Estimates for ideal, clean interfaces

crystal  theory  remark  ideal work of separation (W_sep) [J/m²]
HoMg(110)/CaWO₄(001) junction  ML-predicted r2SCAN+rVV10  this method failed a lab check: work of separation  1.4
Nb₆C₅(021)/Sb(011̄5) junction  ML-predicted r2SCAN+rVV10  -  1.5
SiS₂(010)/TiO₂(100) (P4₂/mnm) junction  ML-predicted r2SCAN+rVV10  -  0.2
NbB₂(101̄1)/V₃B₂(100) junction  ML-predicted r2SCAN+rVV10  -  4.4
HoN(100)/Y₂SiO₅(201̄) junction  ML-predicted r2SCAN+rVV10  -  1
Pd₄Se(100)/K₂PtS₂(011) junction  ML-predicted r2SCAN+rVV10  this method failed a lab check: work of separation  1.2
TaB₂(101̄1)/Ca₄Sb₂O(001) junction  ML-predicted r2SCAN+rVV10  this method failed a lab check: work of separation  1.1
Fm-3m NaI(110) on F-43m InAs(110)  ML-predicted r2SCAN+rVV10  -  0.6
Pm-3m TmAu(100) on I41/amd TiO2(112)  ML-predicted r2SCAN+rVV10  this method failed a lab check: work of separation  2.5
Im-3m Ta(100) on Pm-3m NbIr3(111)  ML-predicted r2SCAN+rVV10  -  5.1
Fm-3m Yb(111) on I4/mmm TiGa3(001)  ML-predicted r2SCAN+rVV10  -  2.2
BaAg₂(011)/Na₂S(110) junction  ML-predicted r2SCAN+rVV10  this method failed a lab check: work of separation  0.6